Surrogate-model predictions

With estimated HSE06, we obtain for a substitutional aluminum impurity paired with vanadium in an interstitial position in cubic C [Fd-3m] (remark: shallow levels aren't counted) a transition level ε(0/1-) measured from the VBM of 4.65 eV. With ML-predicted HSE06, we obtain for a Si_Hf substitution next to interstitial Mn in monoclinic HfO2 (remark: shallow levels aren't counted) a thermodynamic +5/+4 level above the valence band of 0.54 eV. With ML-predicted HSE06, we obtain for the Sc_In-Ta_In complex in CuAu-I ordered InGaAs2 [P-4m2] (an ordered alloy) (remark: shallow levels aren't counted) a E(+1/0) − E_VBM of 0.61 eV. With ML-predicted HSE06, we obtain for La replacing a Si atom paired with P on the O site in Si2N2O [Cmc21] (remark: shallow levels aren't counted) a ε(-1/-2) referenced to the valence band edge of 3.8 eV.